Surrogate-model predictions

## theta-Al2O3 (space group C2/m), Si on Al's site next to Ti on Al's site
ML-HSE06 results
binding energy (positive if they attract) (Si_Al(+1) + Ti_Al(0) → Si_Al–Ti_Al(+1)): 0.11 eV

## monoclinic hafnium dioxide (space group P2₁/c), B-As pair (B(Hf)–As(Hf))
ML-estimated HSE06 results
binding energy (positive if they attract) (As_Hf(+1) + B_Hf(0) → As_Hf–B_Hf(+1)): 0.75 eV

## bixbyite In2O3 (space group Ia-3), Mg on In's site next to interstitial Ni
ML-estimated HSE06 results
binding energy (positive if they attract) (Mg_In(-1) + Ni_i(+2) → Mg_In–Ni_i(+1)): 1.41 eV

## titanium mononitride, vacancy-assisted diffusion of substitutional Zr on N sites
estimated r2SCAN results
migration barrier: 3.76 eV